| compound | space group | functional | refractive index at long wavelengths |
|---|---|---|---|
| monoclinic NaVSe2O7 | No. 14 | ML-r2SCAN+U shifted to the HSE06 gap | 2.0 |
| Cs12Y2Ir4O17 | P-1 | ML-r2SCAN shifted to the HSE06 gap | 2.0 |
| hexagonal AgAt | No. 186 | ML-r2SCAN shifted to the HSE06 gap with spin–orbit coupling | 2.5 |
| triclinic CdCu4HgRu2O12 | No. 2 | ML-r2SCAN+U shifted to the HSE06 gap | 3.0 |